amorphous Ge25S40Si35 / ML-r2SCAN+rVV10 (remark: a learned potential made the glass) / formation energy relative to the pure elements: -0.24 eV per atom
amorphous Al–Ge–As–Se (42 at.% Al, 27 at.% Ge, 10 at.% As and 21 at.% Se) / ML-r2SCAN+rVV10 (remark: a learned potential made the glass) / formation energy relative to the pure elements: -0.36 eV per atom
amorphous In-Sn-O (cation ratio In:Sn = 77:23) / ML-r2SCAN+rVV10 (remark: a learned potential made the glass) / formation energy relative to the pure elements: -1.77 eV per atom
amorphous La74Fe26 oxide / ML-r2SCAN+rVV10 (remark: a learned potential made the glass) / formation energy relative to the pure elements: -3.36 eV per atom
amorphous B67P33 oxide / ML-r2SCAN+rVV10 (remark: a learned potential made the glass) / formation energy relative to the pure elements: -2.42 eV per atom
amorphous Si63B37 oxynitride with 39% N / ML-r2SCAN+rVV10 (remark: a learned potential made the glass) / formation energy relative to the pure elements: -2.01 eV per atom
amorphous B-Si-O-N (cation ratio B:Si = 74:26, N/(N+O) = 0.09) / ML-r2SCAN+rVV10 (remark: a learned potential made the glass) / formation energy relative to the pure elements: -2.47 eV per atom
amorphous Zr65Y26Si9 oxynitride with 12% N / ML-r2SCAN+rVV10 (remark: a learned potential made the glass) / formation energy relative to the pure elements: -3.40 eV per atom
amorphous Al47Fe23Y16Co14 oxide / ML-r2SCAN+rVV10 (remark: a learned potential made the glass) / formation energy relative to the pure elements: -2.94 eV per atom
amorphous Ge–Te–S (39 at.% Ge, 9 at.% Te and 52 at.% S) / ML-r2SCAN+rVV10 (remark: a learned potential made the glass) / formation energy relative to the pure elements: -0.20 eV per atom
amorphous Hf-Zr-Ta-Si-O-N (cation ratio Hf:Zr:Ta:Si = 72:15:10:3, N/(N+O) = 0.49) / ML-r2SCAN+rVV10 (remark: a learned potential made the glass) / formation energy relative to the pure elements: -2.63 eV per atom
amorphous aluminum gallium oxide (Al$_{0.83}$Ga$_{0.17}$O$_{1.5}$) / ML-r2SCAN+rVV10 (remark: a learned potential made the glass) / formation energy relative to the pure elements: -3.00 eV per atom
amorphous SiCaMgO$_x$ (Si:Ca:Mg = 64:30:6) / ML-r2SCAN+rVV10 (remark: a learned potential made the glass) / formation energy relative to the pure elements: -3.12 eV per atom
amorphous GeLaPbTiO$_x$ (Ge:La:Pb:Ti = 44:28:18:10) / ML-r2SCAN+rVV10 (remark: a learned potential made the glass) / formation energy relative to the pure elements: -2.47 eV per atom
amorphous Sn–Ge–Te–Se (8 at.% Sn, 24 at.% Ge, 38 at.% Te and 30 at.% Se) / ML-r2SCAN+rVV10 (remark: a learned potential made the glass) / formation energy relative to the pure elements: -0.08 eV per atom
amorphous La–Ti–B (50 at.% La, 19 at.% Ti and 31 at.% B) / ML-r2SCAN (remark: a learned potential made the glass) / formation energy relative to the pure elements: -0.07 eV per atom